Learned estimates of DFT results for real and hypothetical materials (not calculations).

Crystal; Theory; Density [g/cm³]
a-Ta-Si-Sc-O-N (cation ratio Ta:Si:Sc = 48:33:19, N/(N+O) = 0.25); an ML model of a learned potential; 5.5